Estimates, from a fitted model

Columns: ML-estimated band gap [eV]; ML-estimated Debye temperature [K]; ML-estimated formation energy [eV/atom]
tetragonal Ag2GeNiSe4 (I-42m) 0.95, 177, -0.25
Na4In6CuTe9F6 1.44, 173, -1.32
MnMoO9Ti2 2.23, 465, -2.53
Bi4FeTe7 0.09, 157, -0.17
Cu2GeSe0.19S2.81 1.57, 321, -0.38
RbVP4O13 2.49, 403, -2.43
LaO6SnV 3.02, 396, -2.72
Mn2P0.02V1.98O7 1.78, 406, -2.31
Hf3LuO12Pb3Rh 2.31, 322, -2.62
Ga2NiSe4 1.17, 215, -0.66
Cs2Ca0.9Fe0.1Se2O6 3.31, 250, -1.83
Fe2Ir3O9Sr 0.82, 379, -1.45
orthorhombic CaNb2O8Se (Pnma) 3.65, 389, -2.49
Ba2AsSb0.95Bi0.05Se5 1.35, 190, -1.15
CaMg1.39Zn0.61N2 2.77, 589, -0.89
tetragonal Se3SnTl4 (I4/mcm) 0.40, 133, -0.37
InAgHg2Se4 0.43, 156, -0.34
ordered CdSn0.5Ge0.5O2 2.26, 262, -1.38
La2Zr1.62Ce0.38O7 4.01, 470, -3.84
Cs2NaBiBr6 2.63, 136, -1.51
Fe0.6Co1.4S3O12 2.33, 438, -1.50
Ca2MgGe2O7 5.49, 375, -2.73
Na2.82Ag0.18Li3In2F12 5.25, 370, -2.92
Ce0.06La0.94MoN3 1.16, 424, -1.05
Hg3O4Rb2 2.57, 151, -0.89
KSe2Sm 2.95, 230, -1.99
Eu0.83Ba0.17Mg2Bi2 0.27, 197, -0.72
Ge4K10Se17Zn4 2.39, 191, -1.01
Sb0.95InGa0.05 0.22, 206, -0.14
Co8GeO6 1.87, 433, -1.02
BBr2NaO3Zn2 5.88, 225, -1.94
monoclinic EuS3Sb (C2/m) 1.17, 226, -1.20